Machine-learning estimates for materials that may not exist:

an ML model of a learned potential run on amorphous Ge₁₇Si₁₁Te₆₂S₁₀ (at.%) finished: density ρ = 4.67 g/cc
ML-PBEsol+U run on Mg₆HfO₈ (Fm3̄m) finished: static dielectric constant ε_0 = 11.5
ML-r2SCAN+U run on Sr2Mn(PO4)(P2O7) (P21/c) finished: m_h* = 8.6 m0
ML-r2SCAN+rVV10 run on ML SnS₂ on a graphite electrode finished: work of separation without relaxation = 0.28 J m-2
ML-r2SCAN+D3 run on amorphous Si32Se68 (remark: a learned potential made the glass) finished: form. energy = -0.38 eV atom⁻¹
ML-r2SCAN+rVV10 run on amorphous Ag81Si19 oxide (remark: a learned potential made the glass) finished: Young's modulus of elasticity = 61 GPa
ML-r2SCAN run on Tc₆Ru₂H (Fm3̄m) finished: plasma frequency = 7.14 eV
ML-r2SCAN, quasi-harmonic to first order run on WV₃ (Pm3̄n) finished: average linear CTE at 300 K (r2SCAN) = 5.6 10⁻⁶/K
ML-r2SCAN run on amorphous (SiO₂)₀.₇₁(La₂O₃)₀.₁₈₇(Ta₂O₅)₀.₁₀₃ (remark: a learned potential made the glass) finished: form. energy = -3.17 eV atom⁻¹
ML-r2SCAN+U run on Na₂Co₅Mo₄O₁₆Br₄ (P1̄) finished: bulk modulus B_0 = 48.5 GPa
ML-r2SCAN+rVV10 run on MgIn₆Hg₂Se₁₂ (Pmma) finished: bulk modulus B_0 = 53 GPa
ML-r2SCAN with hybrid band edges run on Eu₀.₆Sc₀.₄O₁.₅/4H-SiC interface (remark: a learned potential made the glass; this method failed a lab check) finished: ΔE_c (insulator relative to the semiconductor) = 0.27 eV
ML-r2SCAN run on Ni₂MoSb (Fm3̄m), (110) slab finished: workfunction = 4.62 eV
ML-r2SCAN with HSE06 band edges run on SrH₂P₂O₇ (C2/c), hydrogen vacancy (remark: further charges may be stable) finished: (0/+) level relative to the valence band maximum = 0.85 eV
ML-r2SCAN+rVV10 run on amorphous As₅₅Se₁₈S₂₇ (at.%) (remark: a learned potential made the glass) finished: energy of formation from the elements = -0.01 eV atom⁻¹
ML-r2SCAN with HSE06 band edges run on La₂Si₂O₇ (C2/m), lanthanum self-interstitial, in the growth limit that most favours this defect (remark: further charges may be stable) finished: energy of defect formation with the Fermi level at the gap centre = 0.83 eV